Machine-learning estimates, not calculations

Calculations on cubic Sc3InN(111) on a cubic Ge(111) substrate with ML-r2SCAN+rVV10 (remark: this method failed a lab check: work of separation) yield a work of separation of 2.56 J/m².
Calculations on Sc(0001) deposited on LiGaO2(010) (β-NaFeO2 type) with ML-r2SCAN+rVV10 (remark: this method failed a lab check: a work of adhesion's change between two substrates) yield a work of separation of 3.57 J/m².
Calculations on tetragonal Ba2PbO4(112) on an orthorhombic Ba3P4(010) substrate with ML-r2SCAN+rVV10 yield a work of separation of 1.35 J/m².
Calculations on Pm-3m ScRh3(111) on Imm2 Cu2SnTe3(121) with ML-r2SCAN+rVV10 yield a work of separation of 2.64 J/m².